WTe2 [R3m, rhombohedral], native Te interstitial / ML-DFT-HSE06 (remark: further charges may be stable) / charge-state transition level (0/−1) referenced to the VBM 1.03 eV
GaIn2N3 [Immm] / ML-DFT-r2SCAN / bulk modulus B 191 GPa
a-Sb51Te49 (at.%) / ML-r2SCAN+rVV10 (remark: a learned potential made the glass) / elastic modulus 22.4 GPa
Ir with Ca in solid solution (400 K) / ML-DFT-r2SCAN / intergranular segregation free energy -1.55 eV
Bi9BRh2O18 [P21, monoclinic], neutral O vacancy, O-rich conditions / ML-r2SCAN+rVV10 / ΔE_f 2.60 eV
P6/mmm YSi2(10-10)/P-4m2 AlScAs2(112) [zincblende (110)], coincidence cell 4 / ML-r2SCAN+rVV10 with HSE06 band edges (remark: this method failed a lab check) / electron barrier height 0.79 eV
Zr3Ti5Ge2C6 [C2/m, monoclinic], (201) slab / an ML model of the study of adsorption in HSE06 (starting from r2SCAN's structures) / E_ads(S) from HSE06 -2.38 eV
Mn2NbSi2Mo [P21/m, monoclinic], pair of Mn_Nb and Nb_Mn antisite defects, charge: 0 / ML-DFT-r2SCAN / site-exchange energy for two neighboring atoms 0.88 eV
Na2HgTe [Fm-3m, cubic], (331) slab / ML-r2SCAN+rVV10 / E_surf 0.39 J m-2
In2AsP(110) contacted by NbPt2 / ML-r2SCAN with HSE06 band edges (remark: this method failed a lab check) / electron barrier height -0.05 eV
Bi2OS2 [P4/nmm, tetragonal], interstitial H / an ML model of the study of a defect (r2SCAN+rVV10, against HSE06's band edges) (remark: further charges may be stable) / defect formation energy E_f (E_F at midgap, most favorable chemical potentials) 0.53 eV
Na11ZrSb5 [P-1] / ML-DFT-HSE06 / predicted VBM–CBM gap 1.31 eV